Task: estimate the ML-r²SCAN+rVV10 result for monoclinic Ge1 K1 Se3 Y1 [Cm, #8].
Answer: electron effective mass 0.4 m0

Task: estimate the ML-r²SCAN+rVV10 result for rhombohedral Cl6 Mn1 Pu1 [R3m, #160].
Answer: electron effective mass 11 m0

Task: estimate the ML-DFT-r2SCAN result for hexagonal F4 H2 Mg1 [P6_3, #173].
Answer: electron effective mass 0.6 m0

Task: estimate the ML-r²SCAN+U result for NiSiO3 [C2/c].
Answer: electron effective mass 20 m0

Q: What does ML-r²SCAN+U give for triclinic F10 Mg3 [P-1, #2]?
A: The electron effective mass is 7 m0.

Task: estimate the ML-DFT-r2SCAN result for tetragonal Cd1 Cr1 In3 N7 Th1 [P-4, #81].
Answer: electron effective mass 0.6 m0

Task: estimate the ML-r²SCAN+rVV10 result for tetragonal Br2 Ca1 Cs1 I1 [I4/mcm, #140].
Answer: electron effective mass 0.5 m0

Q: What does ML-r²SCAN+rVV10 give for monoclinic Ba1 S4 Th1 Tl2 [P2/m, #10]?
A: The electron effective mass is 1.0 m0.

Task: estimate the ML-r²SCAN+U+rVV10 result for triclinic Br6 Cs2 Hg1 Mn1 [P-1, #2].
Answer: electron effective mass 0.4 m0

Task: estimate the ML-r²SCAN+U result for hexagonal O6 Ru1 Ti2 [P-6c2, #188].
Answer: electron effective mass 3 m0

Task: estimate the ML-r²SCAN+rVV10 result for triclinic C8H14S12Zn [P-1, #2].
Answer: electron effective mass 4 m0

Q: What does ML-DFT-r2SCAN give for Pb2Pd(SO3)2Cl2 [P21/c]?
A: The electron effective mass is 4 m0.